# Approximate values from a learned model for materials that may not exist

Within ML-PBEsol + spin-orbit coupling, GeTe2 [P-3m1] is found to have a room-temperature resistivity of 34.0 μΩ·cm. Within ML-DFT-r2SCAN, MnZr27Te26 [P-6m2] is found to have a room-temperature resistivity of 95 μΩ·cm. BaRh3Ge2 [P6/mmm] was studied in ML-DFT-PBEsol, where its room-temperature resistivity equals 14.6 μΩ·cm. TbP [P63/mmc] was studied in ML-DFT-r2SCAN, where its room-temperature resistivity equals 38.7 μΩ·cm.